# Properties predicted by machine learning for real and hypothetical materials (not first-principles results)

Y2RuPtC [P4/mmm], (110) surface by ML-r2SCAN => work function 3.03 eV